Estimated by a model fitted to DFT

surrogate HSE predicts that vanadium substituting for silicon complexed with gallium substituting for carbon in 4H-SiC has a binding energy (positive if they attract) (Ga_C(0) + vanadium_Si(0) → Ga_C–vanadium_Si(0)) of 1.52 eV. ML-predicted HSE06 predicts that a single Co interstitial with the V_O defect as its nearest neighbour in HfO2 (Pca21) (remark: shallow levels aren't counted) has a transition level above valence band (-2/-3) of 5.45 eV. surrogate HSE06 gives a complex of a La_B substitution and a Be interstitial in c-BN a binding energy for all-neutral constituents of 0.98 eV. estimated HSE06 gives the Hf_Be-N_O pair in wurtzite BeO (P63mc) a binding energy of the pair in charge state +1 of 2.42 eV. ML-predicted HSE06 predicts that the interstitial Ru atom carrying total charge +2 in ZrO2 (P42/nmc) (tetragonal) has a long-range migration barrier of 2.8 eV. surrogate HSE06 gives an extra O atom between lattice sites directly beside the Fe_i defect in SiGe, ordered as zinc blende (the real alloy is random) (remark: shallow levels aren't counted) a +1/0 ionization level above the VBM of 0.52 eV. estimated HSE06 gives S migration by the interstitial mechanism in InP (F-43m) (zinc-blende, charge +2) a rate-limiting migration barrier of 1.3 eV. ML-predicted HSE06 gives a single Cu atom replacing Ca next to H at an interstitial site in fluorite CaF2 a binding energy evaluated at the conduction band's bottom of -0.36 eV. ML-predicted HSE06 predicts that the first-neighbour pair formed by one Mg atom in place of a host Al atom and substitutional Nb on the Al site in θ-Al2O3 (remark: shallow levels aren't counted) has a E(+1/0) − E_VBM of 3.7 eV. surrogate HSE06 predicts that Na substituting for Ga beside Hf on the Ga site in wurtzite GaN has a binding energy with pair and constituents neutral of 3.32 eV. ML-estimated HSE06 predicts that the nearest-neighbour pair of S at a site normally held by C and Mn at an interstitial site in diamond (remark: shallow levels aren't counted) has a thermodynamic +3/+2 level above the valence band of 0.64 eV. ML-predicted HSE06 predicts that In on Al's site next to a vacancy of La in rhombohedral perovskite LaAlO3 (remark: shallow levels aren't counted) has a transition level below conduction band (+1/0) of 4.99 eV. ML-estimated HSE06 predicts that N at a site normally held by O next to the Na interstitial in cubic In2O3 has a binding energy of the pair in charge state +4 of -1 eV. ML-estimated DFT-HSE06 gives Sc substituting for Al paired with a vanadium interstitial defect in wurtzite aluminium nitride (P6_3mc, no. 186) a binding energy (energy cost of separating the pair) for (Sc_Al–vanadium_i)^• from Sc_Al^× + vanadium_i^• of 0.44 eV. surrogate HSE06 gives an extra K atom between lattice sites in the first coordination shell of one Ge atom in place of a host Si atom in β-Si3N4 a binding energy for Ge_Si(-2) + K_i(-1) → Ge_Si–K_i(-3) of 0.23 eV. ML-predicted r2SCAN predicts that S migration by the interstitial mechanism in La2O3 (P-3m1) (hexagonal, charge 0) has a hopping barrier for long-range diffusion of 0.93 eV. ML-estimated r2SCAN gives Br substituting Si and migrating via a Si vacancy in TiSi2 (C54) a long-range migration barrier of 1.09 eV. ML-HSE06 gives a vacant O site with Y substituting for Si as its nearest neighbour in Si2N2O (Cmc21) (remark: shallow levels aren't counted) a transition level for -1/-2 relative to the VBM of 6.41 eV. surrogate HSE06 gives Zn on Si's site next to interstitial Cl in diamond cubic Si (Fd-3m) a complex binding energy for total charge +1 of 1.24 eV. ML-r2SCAN gives Cu migration by the interstitial mechanism in MgO (Fm-3m) (rock-salt, charge +2) an activation energy for migration of 0.71 eV. surrogate HSE06 gives B on In's site next to La on In's site in InGaZnO4 (P2/m) (an ordered alloy) (remark: shallow levels aren't counted) a E(+2/+1) − E_VBM of 0.08 eV. ML-estimated HSE06 predicts that diffusing B interstitials [+1] in rhombohedral YOF has an activation energy for migration of 1.02 eV. ML-predicted HSE06 predicts that an In_Hf substitution next to a Mn interstitial in HfZrO4 (Pc) (an ordered alloy) has a complex binding energy with E_F at the host's own trapped hole's level of 0.79 eV. ML-predicted r2SCAN predicts that W_i, q = +1 in Sc2O3 (bixbyite) has a migration barrier of 1.94 eV. surrogate r2SCAN predicts that iron migration by the interstitial mechanism in ZnTe (F-43m) (zinc-blende, charge +2) has a migration enthalpy of 0.55 eV. estimated HSE06 gives the Ga_Ce-H_i complex in fluorite CeO2 a binding energy (positive if they attract) (between neutral defects) of 3.39 eV. surrogate HSE06 gives the nearest-neighbour pair of interstitial Ni and the Br_O substitutional defect in wurtzite ZnO (P63mc) a complex binding energy, Br_O(+1) + Ni_i(+1) → Br_O–Ni_i(+2) of -0.5 eV. ML-HSE06 gives a complex of Al on the Ge site and a Se atom occupying a Ge site in diamond-cubic Ge a binding energy (positive if they attract) (between neutral defects) of 1.74 eV. ML-estimated HSE06 gives the F_O substitutional defect in the first coordination shell of a single Re atom replacing Si in quartz (SiO2) (P3221) (remark: shallow levels aren't counted) a thermodynamic 0/-1 level above the valence band of 5.71 eV. ML-HSE06 gives a single P atom replacing Te and Br on the Te sublattice on neighbouring sites in zinc-blende CdTe a binding energy (positive if they attract) (Fermi level at the conduction band's bottom) of 0.38 eV. ML-estimated r2SCAN predicts that interstitial selenium diffusion in GeO2 (P3121) (α-quartz, charge 0) has a migration energy of 0.98 eV. ML-predicted HSE06 predicts that the nearest-neighbour configuration of P at a site normally held by Sb and Hf occupying one Ga site in zinc-blende GaSb has a E_B (neutral) of 0.16 eV.